Estimated by a model fitted to DFT

formula & method & remark & ideal work of separation [J/m^2] \\
\hline
I41/amd ScPO4(110) on P42/mnm ZnF2(101) & ML-predicted r²SCAN+rVV10 & - & 1.21 \\
WN(10-10) (P-6m2)/BaMg$_2$Bi$_2$(0001) (P-3m1) junction & ML-predicted r²SCAN+rVV10 & this method failed a lab check: work of separation & 0.92 \\